Approximate values from a learned model for real and hypothetical materials (not simulated directly)

| compound | theory | remark | unrelaxed work of separation [J/m²] |
|---|---|---|---|
| crystalline MoVN2 on amorphous ZrO2 with 4.5 O/nm² between them | ML-DFT (r2SCAN) | a learned potential made the glass | 3.80 |